Estimates, from a fitted model

Columns: ML-estimated fundamental gap [eV]; ML-estimated volume per atom [Å³]
P-6m2 Mo0.58W0.42S1.44Se0.56 | 1.86 18.48
Gd0.97Eu0.03H3O3 | 5.71 8.97
LaCN1.92O0.08Br | 4.26 17.48
Li2Zr0.2Ti0.8Si4O11 | 4.46 11.81
RbTiSe6 | 1.20 27.6
Nb1.8C0.2Cu3O8 | 2.54 12.30
TmVS4 | 1.41 21.4
F-43m ScPd0.8Co0.2Bi | 0.14 21.6
Fd-3m Si0.77Ge0.23 | 1.02 20.6
P6_3mc Ca4Br6O | 6.13 26.7
Ga0.8In0.2P | 2.24 21.3
Ce3Si2Se8Br | 2.11 26.3
Ba2In4SnSe8S2 | 2.14 29.0
Rb2CuBr8W | 1.42 31.9
Cd0.72Mg0.28O | 2.90 12.07
Te0.5HfS1.5 | 1.04 24.6
CsDyMgS3 | 3.59 27.4
Cs2SeBr6 | 2.19 34.1
Mo0.12W0.88S2 | 2.09 17.74
Lu0.16Tb0.84VO4 | 3.57 13.49
Ba3Sc2Cu2S2O5 | 3.00 16.75
Cs3Bi1.44Sb0.56Br9 | 2.45 38.4
CaInSeF | 1.70 21.8
BiTeBr3F6 | 2.50 22.8
Cu1.7Ag0.3HgSnS4 | 0.93 21.6
Ba3Cr5S4O24 | 2.72 13.28
K0.8Cs0.2Ca2Nb3O10 | 3.50 13.91
P2/c Re0.94Mo0.06Cl4 | 1.33 24.9
Ge2Yb1.84Tm0.16Te2Se3 | 0.76 26.4
SiBaS3 | 4.06 25.8
Cr3MnGaS7 | 1.44 18.11
CaFe4O7 | 1.89 11.23